# Machine-learning estimates for real and hypothetical materials (not calculations)

tetragonal TaO2 (100) covered by monoclinic MoTe2 (001); ML-r2SCAN+rVV10 (remark: this method failed a lab check); work of separation 0.33 J/m²
P-3m1 Nd2O2S(0001) on P-1 Mg2V2O7(010); ML-r2SCAN+rVV10 (remark: this method failed a lab check); work of separation 1.01 J/m²